Calculated results with some random noise added

approximate HSE06 run on monoclinic HfO2, Sr occupying one Hf site and one N atom in place of a host O atom on neighbouring sites finished: binding energy (attraction positive) for N_O(+1) + Sr_Hf(-2) → N_O–Sr_Hf(-1) = 1.11 eV
approximate HSE06 run on silicon, complex of Sb replacing a Si atom and a F_i interstitial finished: ε(+2/0) referenced to the valence band edge = -0.26 eV
approximate HSE06 run on 3C-SiC, O_C substitutional defect and the C_Si substitutional defect side by side finished: ε(+2/+1) above the valence band maximum = 0.6 eV
approximate HSE06 run on α-GaN, Zn at a site normally held by Ga next to Ca occupying one Ga site (remark: the host may rearrange around Ca_Ga–Zn_Ga(+1)) finished: charge-conserving binding energy for Ca_Ga(+1) + Zn_Ga(0) → Ca_Ga–Zn_Ga(+1) = 0.68 eV
approximate HSE06 run on α-Al2O3, Hf occupying one Al site directly beside substitutional Y on the Al site (remark: some electrons of Hf_Al–Y_Al(-2) may be the host's own; some electrons of Hf_Al(-2) may be the host's own) finished: complex binding energy, Hf_Al(-2) + Y_Al(0) → Hf_Al–Y_Al(-2) = 0.58 eV